Predictions of a model fitted to DFT for materials that may not exist (not calculations)

ML-r²SCAN+rVV10 gives non-crystalline Ga–Ge–Se (13 at.% Ga, 52 at.% Ge and 35 at.% Se) (remark: a learned potential made the glass) an elastic modulus of 54 GPa.
ML-r²SCAN+rVV10 predicts that non-crystalline PHfO$_{x}$ (P:Hf = 55:45) (remark: a learned potential made the glass) has an elastic modulus of 73 GPa.
ML-r²SCAN+rVV10 gives non-crystalline PCaO$_{x}$ (P:Ca = 51:49) (remark: a learned potential made the glass) an elastic modulus of 59 GPa.
ML-r²SCAN+rVV10 gives amorphous Si80Al16Zr4 oxide (remark: a learned potential made the glass) an elastic modulus of 71 GPa.
ML-r²SCAN+rVV10 gives non-crystalline Al-Si-O-N (cation ratio Al:Si = 63:37, N/(N+O) = 0.2) (remark: a learned potential made the glass) an elastic modulus of 147 GPa.
ML-r²SCAN predicts that amorphous Mo81N19 (remark: a learned potential made the glass; the modulus is about 15% above a fully relaxed glass's) has an elastic modulus of 199 GPa.
ML-r²SCAN+rVV10 gives non-crystalline Al-Hf-Y-Si-O-N (cation ratio Al:Hf:Y:Si = 44:24:20:12, N/(N+O) = 0.45) (remark: a learned potential made the glass) an elastic modulus of 151 GPa.
ML-r²SCAN+rVV10 gives non-crystalline AlYTiO$_{x}$ (Al:Y:Ti = 53:30:17) (remark: a learned potential made the glass) an elastic modulus of 128 GPa.